Surrogate-model predictions

Formula	Symmetry	System	Method	Result
zinc-blende CdTe	-	1NN complex of substitutional Sc on the Cd site with As occupying one Te site	ML-predicted HSE06	binding energy of the pair in charge state 0 0.53 eV
wurtzite GaN	-	Ga on N's site next to interstitial Be	ML-estimated HSE06	binding energy (positive if they attract) (Ga_N(+2) + Be_i(+2) → Ga_N–Be_i(+4)) -1.16 eV
bixbyite In2O3	-	Ga on O's site next to Hf on In's site	ML-predicted HSE06	binding energy of the pair in charge state +4 -1.06 eV
HfZrO4	Pc	interstitial O atom as a nearest neighbour of a single Re atom replacing Zr, an ordered alloy	ML-HSE06	binding energy with pair and constituents neutral 2.79 eV
cubic BN	-	1NN complex of a single W atom replacing B with the K_i defect	ML-HSE06	fixed-charge binding energy (q = +1) 0.79 eV
alpha-SnO	P4/nmm	C on O's site next to interstitial vanadium (V, which isn't a vacancy)	ML-HSE06 hybrid DFT	complex binding energy for C_O⁰ + vanadium_i³⁺ -> (C_O–vanadium_i)³⁺ (energy cost of separating the pair) 0.87 eV
4H-SiC	-	nearest-neighbour configuration of substitutional S on the Si site and the P_C substitutional defect	estimated HSE06	binding energy of the complex formed via P_C(+1) + S_Si(0) → P_C–S_Si(+1) 1.03 eV
bulk 2H-MoS2	-	Cl_S substitution paired with a sodium atom at an interstitial site	estimated HSE06	defect-pair binding energy for Cl_S(0) + Na_i(+1) → Cl_S–Na_i(+1) -0.04 eV
hexagonal La2O3	P-3m1	C on La's site next to Sn on La's site	surrogate HSE06	charge-neutral pair binding energy 2.81 eV
diamond-cubic Ge	-	1NN complex of Bi occupying one Ge site with one Li atom in an interstitial position	surrogate HSE06	binding energy at E_F = the conduction band's bottom 0.06 eV
monoclinic HfO2	P21/c	Nb on Hf's site next to interstitial Be	ML-HSE06	neutral binding energy 0.47 eV
2H-WS2	P63/mmc	tungsten vacancy beside iron in place of one tungsten atom	ML-HSE06	binding energy (positive if they attract) (between neutral defects) 0.38 eV
bixbyite Y2O3	-	interstitial Na next to interstitial O	ML-estimated HSE06	complex binding energy, Na_i(+1) + O_i(+1) → Na_i–O_i(+2) -0.2 eV
wurtzite ZnO	-	1NN complex of a single Zn interstitial with a single B atom replacing Zn	ML-HSE06	neutral-state association energy 0.89 eV
bulk 2H-WSe2	-	B_W-N_Se pair	ML-estimated HSE06	pair binding energy at total charge -3 -0.93 eV
diamond cubic Si	-	Co_Si-Ni_i complex	estimated HSE06	binding energy for Co_Si(-1) + Ni_i(0) → Co_Si–Ni_i(-1) 0.35 eV